## GeSeS (P2_1/c, monoclinic), Cr_Ge defect
ML-r2SCAN+rVV10 with HSE06 band edges results
remark: further charges may be stable
E(+1/0) - E_VBM: 0.33 eV